cubic AcH2 (111) on emplectite BiCuS2 (100), lattice match 3 | ML-r2SCAN+rVV10 with HSE06 band edges (remark: this method failed a lab check) | Schottky barrier Φn 0.2 eV
amorphous SiO2/HfO2 with a mixed-oxide dipole layer (50% Ta, 50% Y) | ML-r²SCAN (remark: a learned potential made the glass; this method failed a lab check; the HfO2 is largely crystalline) | change in threshold voltage -0.19 V
Sr2Al3Ge4 (Cmce, orthorhombic), (0 0 1) facet | ML-r²SCAN | γ_surf 0.7 J/m^2
La4HgB4N (P6_3/mmc, hexagonal), (10-17) facet | ML-r²SCAN | γ_surf 0.9 J/m^2
NbVGaC (P-3m1), (01-12) surface | an ML model of the study of adsorption in HSE06 (starting from r2SCAN's structures) | HSE06 adsorption energy of NH3 -1.1 eV
a-(SiO2)0.62(TeO2)0.38 | ML-r2SCAN+rVV10 (remark: a learned potential made the glass) | Young's modulus 55 GPa
2L-HfSe3 | ML-r2SCAN+rVV10 (remark: this method failed a lab check) | work of adhesion (Wad) 0.34 J/m^2
Hf5ZrN6 (C2/m, monoclinic), (3 1 -2) facet | ML-RPBE | adsorption energy of CO calculated with the RPBE functional -1.0 eV